ML-DFT-r2SCAN predicts that CrV3O9 (C2/c) has an integrated intensity of the strongest infrared absorption band of 4324 km/mol.
ML-DFT-r2SCAN gives Zn3GaBSe6 (R3) an integrated intensity of the strongest infrared absorption band of 707 km/mol.
ML-DFT-r2SCAN gives RbBH4 (P42/nmc) an integrated intensity of the strongest infrared absorption band of 865 km/mol.
ML-r²SCAN+U and HSE06 predicts that BaMo₃As₃O₁₂ (Imma, no. 74) has an integrated intensity of the strongest infrared absorption band of 2565 km/mol.
ML-r²SCAN+rVV10 and HSE06 gives MnK₂S₂ (Ibam, no. 72) an integrated intensity of the strongest infrared absorption band of 366 km/mol.
ML-DFT-r2SCAN gives AlRhO3 (Pnma) an integrated intensity of the strongest infrared absorption band of 634 km/mol.
ML-r²SCAN+rVV10 and HSE06 gives SnK₅As₃ (P2₁/c, no. 14) an integrated intensity of the strongest infrared absorption band of 243 km/mol.
ML-r²SCAN+U and HSE06 gives CaMnNiO4(OH) (P212121) an integrated intensity of the strongest infrared absorption band of 1654 km/mol.
ML-r²SCAN+U+rVV10 and HSE06 predicts that MnK₂GeF₆ (R3̄, no. 148) has an integrated intensity of the strongest infrared absorption band of 1038 km/mol.
ML-DFT-r2SCAN predicts that PdCaTeO₆ (P312, no. 149) has an integrated intensity of the strongest infrared absorption band of 2763 km/mol.
ML-PBEsol+U predicts that BaNi4O8 (R-3m) has an integrated intensity of the strongest infrared absorption band of 3271 km/mol.
ML-r²SCAN+rVV10 and r²SCAN predicts that VLiRb₂O₄ (R3̄m, no. 166) has an integrated intensity of the strongest infrared absorption band of 1745 km/mol.